Estimates, from a fitted model

Columns: ML-estimated forbidden gap [eV]; ML-estimated mean atomic volume [Å³/atom]
MgCl1.3F0.7, 8.15 17.86
LaScSbIO4, 2.53 18.30
lutetium gadolinium silver oxide (Lu0.6Gd0.4AgO2), 3.58 16.09
lutetium titanium cadmium selenide (Lu1.98Ti0.02CdSe4) (Fd-3m), 1.88 27.0
Ba1.9Cd0.1GdInSe5, 2.25 29.5
praseodymium holmium sulfide (PrHo3S6), 2.28 22.9
C4K7O2N3S, 3.89 21.9
CeBi2IO4, 1.66 18.88
Zn0.5706Bi0.3804Cu0.0141S, 1.45 22.6
LiGa(CrO4)2, 2.27 12.49
InAl2As1.8P1.2, 2.16 23.3
BaCoAuO3F2, 1.83 14.62
iridium chromium oxide (Ir0.31Cr0.69O2), 0.48 9.89
La0.2Bi1.8S3, 1.04 25.1
IrSbSe4 (C2/m), 0.97 23.1
NaH3SeSO8, 5.62 11.60
cesium tin indium iodide (Cs2Sn0.89In0.07I5.93) (Fm-3m), 1.22 44.4
CdBiIO5, 3.20 15.98
KAlTe0.02Se1.98 (C2/c), 3.25 28.5
niobium vanadium sulfide (Nb0.5V0.5S2), 0.63 18.53
barium gadolinium aluminum telluride (Ba2GdAlTe5) (Cmc2_1), 1.52 35.0
CeMg2H7Pd, 1.37 10.25
YTe2PS2, 1.65 27.4
barium strontium scandium telluride (Ba0.05Sr0.95Sc2Te4), 1.01 30.6
cesium calcium thulium bromide (CsCa0.99Tm0.01Br3), 6.61 36.8
potassium manganese aluminum oxide (K3MnAl3O7), 4.43 14.88
Si0.9Sn0.1, 0.88 21.2
rubidium indium selenide (Rb2In8Se13), 1.99 30.0
HfN4SrTb2, 1.68 14.64
copper calcium oxide (Cu0.3Ca0.7O), 1.74 12.60
CaHCl0.95I0.05, 4.85 17.52
RbPbF1.66Cl1.34, 4.01 25.1